the Mg-Nb-Zn compound MgNbZn2 (space group P4/mmm) was studied in ML-r2SCAN, where its optical dielectric constant (imaginary part, 633 nm) equals 17.1.
CuSnTe2 (copper tin telluride) (space group P4/mmm) was studied in ML-r2SCAN+rVV10, where its DOS at EF equals 0.408 per eV per atom.
Li3La2PuSe6 (lithium lanthanum plutonium selenide) (space group C2/m) was studied in ML-r2SCAN+rVV10 shifted to the HSE06 gap, where its refractive index in the long-wavelength limit equals 2.35.
Within ML-r2SCAN, Ag1 B3 F4 Mn3 O9 Sr3 (space group R3m) is found to have a maximum e31,f of 0.65 C/m2.
SmEr3S6 (samarium erbium sulfide) (space group P2_1/m) was studied in ML-r2SCAN (remark: 4f levels left out), where its estimated volume deformation potential of the minimum direct band gap equals 3.01 eV.
YNi2B2 (yttrium nickel boride) (space group C2/c) was studied in ML-r2SCAN, where its imaginary part of the interband dielectric function at 1.5 eV equals 19.7.
CaZr2O3 (calcium zirconium oxide) (space group P6_3/mmc) was studied in ML-r2SCAN, where its net magnetic moment μ equals 0.000 μB per atom.
cubic VN(100) on top of monoclinic HfO2(11-1) was studied in ML-r2SCAN+rVV10, where its interfacial dipole energy equals -0.38 eV.